About these data: all values are estimated by a machine-learned model of the named method and are neither calculated nor measured. Some random noise has been added.

In the ML-estimated DFT-HSE06 description of a vacancy of Si next to Sr on Si's site in diamond cubic Si (Fd-3m), the pair binding energy (neutral defects, isolated defects minus complex) is about 3.2 eV.
What does ML-estimated DFT-r2SCAN give for the film-substrate work of separation (including relaxation, with the impurity remaining on the surface where it is more stable) of the Ni(001)/β-gallia-type Ga<sub>2</sub>O<sub>3</sub>(010) junction incorporating 1.2e15 N atoms per square centimetre (remark: not checked against measurements)? 0.22 J/m².
Based on ML-estimated DFT-HSE06, the binding energy of the complex (energy released on pairing) for neutral defects for a pair made of substitutional zinc and a nickel interstitial in germanium is estimated at 1.4 eV.
[ML-estimated DFT-r2SCAN] The relaxed work of separation (cost per unit area of detaching the film, with the impurity on the more favourable face) for Cr(110) on tetragonal zirconia-type HfO<sub>2</sub>(101) with S at 0.44 monolayer coverage between them (remark: not checked against measurements) is 0.2 J/m².
For the calcium–niobium complex (Ca_Ge–Nb_Ge) in zinc-blende Si₀.₅Ge₀.₅ (F-43m, ordered alloy), ML-estimated DFT-HSE06 gives the binding energy (positive if they attract) (between neutral defects) as 2.03 eV.
This section concerns Ag(111) in contact with Ta-terminated tungsten carbide-type TaN(10-11) across an interface containing 0.38 ML of O (remark: not checked against measurements), whose relaxed interfacial work of separation in ML-estimated DFT-r2SCAN is 0.9 J/m².
In the case of Cr(110) on Pb-terminated PbTiO<sub>3</sub>(100) with 13.3 atoms of H per square nanometre between them (remark: this method failed a lab check: a work of adhesion's change between two substrates), the work of separation after relaxation from ML-estimated r2SCAN+rVV10 is 0.6 J/m².
Note that the ML-estimated DFT-HSE06 binding energy (energy cost of separating the pair) for neutral pair from neutral constituents for a Sr substitutional on In adjacent to interstitial Zn in CuAu-type InGaAs$_2$ (an ordered alloy) is 1.4 eV.
For reference, the ML-estimated DFT-r2SCAN work of separation after relaxation for Tl(0001) on B-terminated TaB<sub>2</sub>(0001) with H at 1.14 monolayer coverage where the two meet (remark: not checked against measurements) is 0.2 J/m².
The table lists the ML-estimated DFT-r2SCAN relaxed film-substrate work of separation for MgGa<sub>2</sub>O<sub>4</sub>(001) covered first with 7.9e14 atoms/cm² of H and then with Co(0001) (remark: not checked against measurements) as 0.3 J/m².
